Machine-learning estimates, not calculations

Calculations on ZrH<sub>2</sub> (112) (I4/mmm) with an Er (10-10) (P6<sub>3</sub>/mmc) overlayer with estimated r2SCAN+rVV10 yield a separation work of 2.33 J m-2.
With estimated r2SCAN+rVV10, we obtain for AlAs (110) (F-43m) with a ThRh<sub>3</sub> (110) (Pm-3m) overlayer (remark: this method failed a lab check: work of separation) a separation work of 3.46 J m-2.
With estimated r2SCAN+rVV10, we obtain for PtS (001) (P4<sub>2</sub>/mmc) with a KCl (100) (Fm-3m) overlayer a separation work of 0.21 J m-2.
Calculations on TiAl<sub>3</sub> (112) (I4/mmm) with a RuB<sub>2</sub> (110) (Pmmn) overlayer with estimated r2SCAN+rVV10 yield a separation work of 3.69 J m-2.